Formula; Method; Remark; Estimated gap with tail states [eV]
a-Ti0.57Si0.25Al0.18O1.91; ML-hybrid DFT (HSE06); a learned potential made the glass; 4.15